Y2MnC2 (space group Pnma) by ML-r2SCAN meta-GGA → cohesive energy 5.77 eV/atom
MoSi2O7 (space group Pnc2) by ML-r2SCAN+rVV10 shifted to the HSE06 gap → α<sub>direct</sub> at λ = 589 nm 0.0 per μm